Estimated by a model fitted to DFT

Calculations on the F–Li complex (F_As–Li_B) in zinc-blende boron arsenide with ML-estimated hybrid DFT (HSE06) yield a binding energy of the complex for F_As[+1] + Li_B[−1] ⇌ (F_As–Li_B)[0] (positive means attraction) of 3.58 eV.
With surrogate hybrid DFT (HSE06), we obtain for the As–Ba complex (As_O–Ba_Hf) in monoclinic hafnia (P2_1/c, No. 14) (remark: shallow levels aren't counted) a (−3/−1) thermodynamic transition level above the valence band edge of 3.31 eV.
With ML-predicted hybrid DFT (HSE06), we obtain for the Mo–Zn complex (Mo_Si–Zn_Si) in disilicon dinitride oxide (Si2N2O) (Cmc2_1, No. 36) a binding energy of the complex for Fermi level at the conduction band minimum (positive means attraction) of -1.51 eV.
With surrogate hybrid DFT (HSE06), we obtain for the Ba–Ga complex (Ba_Zr–Ga_Zr) in m-zirconium dioxide a binding energy of the complex for Ba_Zr[0] + Ga_Zr[−1] ⇌ (Ba_Zr–Ga_Zr)[−1] (positive means attraction) of 1.66 eV.
Calculations on the Cd–Sr complex (Cd_In–Sr_In) in ZB indium phosphide with surrogate hybrid DFT (HSE06) yield a binding energy of the complex for Cd_In[−1] + Sr_In[−1] ⇌ (Cd_In–Sr_In)[−2] (positive means attraction) of -0.26 eV.
With estimated hybrid DFT (HSE06), we obtain for the P–K complex (P_Ca–K_i) in calcium fluoride (CaF2) (Fm-3m, No. 225) a binding energy of the complex for neutral defects (positive means attraction) of 4.28 eV.
With estimated DFT (r2SCAN), we obtain for Cl migration by the vacancy mechanism in GaN (P63mc) (wurtzite, on N's site, paired with a vacancy of N, charge +3) a migration barrier of 3.93 eV.
With ML-predicted DFT (r2SCAN), we obtain for Mo_i diffusion in titanium dioxide (TiO2) (P4_2/mnm, No. 136) (rutile, charge state +3) a migration barrier of 1.84 eV.
With ML-estimated hybrid DFT (HSE06), we obtain for As on N's site next to Mg on Al's site in wurtzite AlN (P63mc) (remark: shallow levels aren't counted) a (−1/0) thermodynamic transition level above the valence band edge of 2.27 eV.
Calculations on the Zr–Na complex (Zr_Al–Na_i) in α-aluminum oxide with ML-predicted hybrid DFT (HSE06) (remark: shallow levels aren't counted) yield a (−1/0) thermodynamic transition level above the valence band edge of 7.46 eV.
Calculations on diffusion of the W_Si-V_Si complex in silicon carbide (SiC) (F-43m, No. 216) (3C, charge state -1) with ML-DFT (r2SCAN) yield a migration barrier of 4.06 eV.
Calculations on the Ge–Cr complex (Ge_Sr–Cr_i) in antiferrodistortive STO with ML-estimated hybrid DFT (HSE06) (remark: shallow levels aren't counted) yield a (+4/+5) thermodynamic transition level above the valence band edge of 1.36 eV.
Calculations on Ca on Ga's site next to a vacancy of As in zinc-blende GaAs (F-43m) with surrogate hybrid DFT (HSE06) (remark: shallow levels aren't counted) yield a (0/+2) thermodynamic transition level above the valence band edge of 0.23 eV.
Calculations on the Mo–Ga complex (Mo_Ga–Ga_i) in monoclinic gallium(III) oxide with ML-predicted hybrid DFT (HSE06) yield a binding energy of the complex for Mo_Ga[0] + Ga_i[+1] + 2 e⁻ ⇌ (Mo_Ga–Ga_i)[−1] (positive means attraction) of 0.8 eV.
With ML-predicted hybrid DFT (HSE06), we obtain for the Cd–Mg complex (Cd_Si–Mg_Si) in low quartz (silica) a binding energy of the complex for Cd_Si[−1] + Mg_Si[−1] ⇌ (Cd_Si–Mg_Si)[−2] (positive means attraction) of 1.11 eV.
Calculations on the vacancy–F complex (V_Hf–F_i) in ordered Hf0.5Zr0.5O2 (Pc, No. 7) (an ordered alloy) with ML-estimated hybrid DFT (HSE06) yield a binding energy of the complex for V_Hf[0] + F_i[0] ⇌ (V_Hf–F_i)[0] (positive means attraction) of 1.87 eV.
With ML-estimated hybrid DFT (HSE06), we obtain for As on Si's site next to interstitial Mn in diamond cubic Si (Fd-3m) (remark: shallow levels aren't counted) a (0/+1) thermodynamic transition level above the valence band edge of 0.86 eV.
With ML-estimated hybrid DFT (HSE06), we obtain for Al on B's site next to O on N's site in BN (F-43m) a binding energy of the complex for Fermi level at the valence band maximum (positive means attraction) of 0.45 eV.
Calculations on diffusion of the Pt_N-V_N complex in titanium nitride (TiN) (Fm-3m, No. 225) (rock-salt) with ML-predicted DFT (r2SCAN) yield a migration barrier of 3.71 eV.
With ML-estimated hybrid DFT (HSE06), we obtain for the Ga–S complex (Ga_Cu–S_O) in cuprite copper(I) oxide a binding energy of the complex for Fermi level at the valence band maximum (positive means attraction) of -0.18 eV.
Calculations on the Be–Co complex (Be_Ga–Co_i) in zinc-blende gallium phosphide (F-43m, No. 216) with ML-estimated hybrid DFT (HSE06) yield a binding energy of the complex for Fermi level in the middle of the gap (positive means attraction) of 0.73 eV.
With estimated hybrid DFT (HSE06), we obtain for the Fe–In complex (Fe_Si–In_Si) in beta-silicon nitride (P6_3/m, No. 176) (remark: shallow levels aren't counted) a (−2/−1) thermodynamic transition level above the valence band edge of 1.93 eV.
Calculations on Al on Zn's site next to interstitial Cu in zinc-blende ZnS (F-43m) with surrogate hybrid DFT (HSE06) yield a binding energy of the complex for Al_Zn[+1] + Cu_i[+1] ⇌ (Al_Zn–Cu_i)[+2] (positive means attraction) of -0.37 eV.
With ML-hybrid DFT (HSE06), we obtain for the S–Sn complex (S_O–Sn_Zn) in B4 zinc oxide (remark: shallow levels aren't counted) a (+1/+2) thermodynamic transition level above the valence band edge of 2.37 eV.